These calculated values have been blurred a little, so none is exact

We ran approximate HSE06 on the 1NN complex of one C atom in place of a host O atom with one N atom in place of a host O atom in alpha-Al2O3 (space group R-3c) and found that its ε(-2/-3) referenced to the valence band edge is 5.3 eV.
We ran approximate HSE06 on the Nb_Hf-Sc_Hf pair in monoclinic HfO2 and found that its thermodynamic +1/0 level above the valence band is 0.22 eV.